Surrogate-model predictions

Compound, Theory, Remark, Result
Ta2C(01-11)/tetragonal PbTiO3(100) interface, ML-estimated r2SCAN+rVV10, this method failed a lab check: work of separation, work of interfacial separation 2.41 J/m^2
YNi2(110)/CsF(110) interface, ML-estimated r2SCAN+rVV10, this method failed a lab check: work of separation, work of interfacial separation 1.09 J/m^2
VB(010)/Pd3B(001) interface, ML-estimated r2SCAN+rVV10, -, work of interfacial separation 4.24 J/m^2
HoTl(110)/WTe2(001) interface, ML-estimated r2SCAN+rVV10, -, work of interfacial separation 0.94 J/m^2
WC(10-10)/ZrIr3(111) interface, ML-estimated r2SCAN+rVV10, -, work of interfacial separation 4.92 J/m^2
NbP(001)/NbSi2(10-10) interface, ML-estimated r2SCAN+rVV10, -, work of interfacial separation 4.26 J/m^2
Si(100)/Na3AgO2(001) interface, ML-estimated r2SCAN+rVV10, -, work of interfacial separation 1.44 J/m^2
MoSi2(001)/TiAl(101) interface, ML-estimated r2SCAN+rVV10, "this method has passed no lab check, and failed one on pairs that react", work of separation (WoS) 3.54 J/m^2
TiN(100)/In4Se3(010) interface, ML-estimated r2SCAN+rVV10, this method failed a lab check: work of separation, work of interfacial separation 0.46 J/m^2
Pm-3m ThTe(100) on F-43m ZnS(110), ML-estimated r2SCAN+rVV10, this method failed a lab check: work of separation, work of interfacial separation 2.18 J/m^2
BaNiO3(11-20)/PbBr2(100) interface, ML-estimated r2SCAN+rVV10, -, work of interfacial separation 1.09 J/m^2
Fm-3m Al(111) on Cmc21 MoP2(111), ML-estimated r2SCAN+rVV10, -, work of interfacial separation 2.1 J/m^2
ZrGe2(010)/LaNi2(111) interface, ML-estimated r2SCAN+rVV10, -, work of interfacial separation 2.81 J/m^2
LaBi(100)/Co2MnSi(110) interface, ML-estimated r2SCAN+rVV10, -, work of interfacial separation 1.87 J/m^2
cubic La(100)/MgS(100) interface, ML-estimated r2SCAN+rVV10, this method failed a lab check: work of separation, work of interfacial separation 1.17 J/m^2
BaMg2Bi2(10-11)/Sr4As2O(001) interface, ML-estimated r2SCAN+rVV10, -, work of interfacial separation 0.91 J/m^2
Bi2MgO6(100)/HfO2(001) [Pbca] interface, ML-estimated r2SCAN+rVV10, -, work of interfacial separation 2.01 J/m^2
TaSb2(001)/ZrTe(11-20) interface, ML-estimated r2SCAN+rVV10, -, work of interfacial separation 2.08 J/m^2
polar orthorhombic hafnia-structured ZrO2(210)/Pb(001) interface, ML-estimated r2SCAN+rVV10, this method failed a lab check: a work of adhesion's change between two substrates, work of separation (WoS) 0.54 J/m^2
BeTe(111)A/hexagonal ZnS(0001)A interface, ML-estimated r2SCAN+rVV10, -, work of interfacial separation 1.2 J/m^2
ZrSiO4(101)/Zr(0001) interface, ML-estimated r2SCAN+rVV10, this method failed a lab check: a work of adhesion's change between two substrates, work of separation (WoS) 2.21 J/m^2
P63/mmc Ti2GaC(0001) on Pnma Ni2Ge(100), ML-estimated r2SCAN+rVV10, -, work of interfacial separation 4.15 J/m^2
Im-3m Fe(110) on P6222 NbSi2(0001), ML-estimated r2SCAN+rVV10, -, work of interfacial separation 4.94 J/m^2
Im-3m W(100) on R-3m RbLuSe2(11-20), ML-estimated r2SCAN+rVV10, this method failed a lab check: work of separation, work of interfacial separation 1.37 J/m^2